Estimates for ideal, clean interfaces

With ML-r²SCAN+rVV10, we obtain for a film of Zn(10-10) on t-ZrO2(100) (remark: this method failed a lab check: work of separation) an interfacial work of separation of 0.8 J m⁻².

Calculations on a film of CoPt(101) on Fe3Al2Si4(001) with ML-r²SCAN+rVV10 yield an interfacial work of separation of 4 J m⁻².

With ML-r²SCAN+rVV10, we obtain for P-62m Pd2Ge(10-10) on I4/mmm K2HgO2(110) (remark: this method failed a lab check: work of separation) an interfacial work of separation of 1 J m⁻².

With ML-r²SCAN+rVV10, we obtain for a film of Ni3Sn4(100) on Ti8Se3(001) an interfacial work of separation of 2.8 J m⁻².

With ML-r²SCAN+rVV10, we obtain for Ta(110) on Al2SiO5(101) (andalusite structure) (remark: this method failed a lab check: a work of adhesion's change between two substrates) an interfacial work of separation of 1.6 J m⁻².

With ML-r²SCAN+rVV10, we obtain for a film of YPtSb(100) on K2PdCl6(100) an interfacial work of separation of 0.7 J m⁻².

With ML-r²SCAN+rVV10, we obtain for a film of NbGe2(10-10) on Mo3Si(100) an interfacial work of separation of 4.3 J m⁻².

With ML-r²SCAN+rVV10, we obtain for RuAl(110) on Ta-ended Ta2N(0001) (ε-Fe2N structure) (remark: this method has passed no lab check, and failed one on pairs that react) an interfacial work of separation of 5.4 J m⁻².